Values estimated by a neural network for possibly hypothetical materials:

When the InSe(0001) (P6_3/mmc)/cubic C(100) heterojunction is calculated with ML-r2SCAN+rVV10 with HSE06 band edges, the valence offset (film less substrate) is 0.86 eV.
We ran ML-r2SCAN+rVV10 with HSE06 band edges on the BiO2(111)/SrF2(111) heterojunction and found that its valence offset (film less substrate) is 2.04 eV.
When F-43m ScNiBi(110) on R3m InSe(0001) is calculated with ML-r2SCAN+rVV10 with HSE06 band edges, the valence offset (film less substrate) is 1.15 eV.
We ran ML-r2SCAN+rVV10 with HSE06 band edges on the Nb2O5(100)/Sr2ZrO4(110) (I4/mmm) heterojunction and found that its valence offset (film less substrate) is -0.58 eV.
When the BaGeO3(001)/rhombohedral Al2O3(01-12) heterojunction is calculated with ML-r2SCAN+rVV10 with HSE06 band edges, the valence offset (film less substrate) is -0.73 eV.
We ran ML-r2SCAN+rVV10 with HSE06 band edges on the Ba3As14(011)/SiGe(110) heterojunction and found that its valence offset (film less substrate) is -0.89 eV.
We ran ML-r2SCAN+rVV10 with HSE06 band edges on F-43m GaSb(111)A on I4/mmm Ba2ZrO4(001) and found that its valence offset (film less substrate) is 3.67 eV.
When the KI(100)/rhombohedral Ga2O3(10-11) heterojunction, lattice match 3 is calculated with ML-r2SCAN+rVV10 with HSE06 band edges, the valence offset (film less substrate) is 1.87 eV.
We ran ML-r2SCAN+rVV10 with HSE06 band edges on I-42d CuInTe2(001) on Fd-3m Si(110), fit 2 and found that its valence offset (film less substrate) is 0.29 eV.
When the ZnO(10-10)/SiC2N4(100) heterojunction, lattice match 2 is calculated with ML-r2SCAN+rVV10 with HSE06 band edges, the valence offset (film less substrate) is -0.18 eV.
We ran ML-r2SCAN+rVV10 with HSE06 band edges on Pmc21 InGaN2(010) [wurtzite (10-10)] on P21/m ZrS3(001) and found that its valence offset (film less substrate) is 0.96 eV.
We ran ML-r2SCAN+rVV10 with HSE06 band edges on the ZrSiO4(110)/Si(110) heterojunction and found that its valence offset (film less substrate) is -4.49 eV.
We ran ML-r2SCAN+rVV10 with HSE06 band edges on P-4m2 InGaP2(112) [zincblende (110)] on Fm-3m BaSe(100) and found that its valence offset (film less substrate) is 0.63 eV.
We ran ML-r2SCAN+rVV10 with HSE06 band edges on the LuN(100)/TeO3(10-11) heterojunction and found that its valence offset (film less substrate) is 2.88 eV.
When the K2Se3(110)/InSe(0001) (P-6m2) heterojunction is calculated with ML-r2SCAN+rVV10 with HSE06 band edges, the valence offset (film less substrate) is 0.61 eV.
We ran ML-r2SCAN+rVV10 with HSE06 band edges on the Mg2Ge(110)/rhombohedral Al2O3(01-12) heterojunction and found that its valence offset (film less substrate) is 4.95 eV.